Calculated results with some random noise added

We ran approximate HSE06 on the N_B-V_B complex in bulk hexagonal BN and found that its -1/-2 level below the conduction band minimum is 1.71 eV.

When the Sn_Si-Zr_Si pair in alpha-quartz SiO2 in P3221 is calculated with approximate HSE06, the ε(+1/0) measured down from the conduction band edge is 7.19 eV.

When Mg on Zr's site next to Mg on Zr's site in monoclinic ZrO2 is calculated with approximate HSE06, the -2/-4 thermodynamic level below the CBM is 3.26 eV.

When the Zn_Si substitutional defect and Ge substituting for Si on neighbouring sites in silicon is calculated with approximate HSE06, the +1/0 level below the conduction band minimum is 1.3 eV.

When Al replacing a La atom paired with Hf replacing a La atom in A-La2O3 is calculated with approximate HSE06, the transition level below conduction band (+1/-1) is 1 eV.

We ran approximate HSE06 on manganese replacing a gallium atom beside aluminum replacing a gallium atom in wurtzite GaN and found that its ε(0/-1) measured down from the conduction band edge is 1.99 eV.

When substitutional Lu on the Hf sublattice paired with Nb replacing a Hf atom in monoclinic HfO2 in P21/c is calculated with approximate HSE06, the -1/-2 thermodynamic level below the CBM is 0.6 eV.

We ran approximate HSE06 on the N-on-O substitution paired with a single Hf atom replacing Al at nearest-neighbour distance in α-Al2O3 and found that its -1/-2 thermodynamic level below the CBM is 0.4 eV.

We ran approximate HSE06 on C on the O sublattice adjacent to substitutional W on the Hf site in Hf0.5Zr0.5O2 in hafnia's polar orthorhombic form, with Hf and Zr in alternate (001) planes (remark: the host may rearrange around C_O–W_Hf(+6); C_O–W_Hf(+6) may not be converged) and found that its transition level below conduction band (+6/0) is 3.03 eV.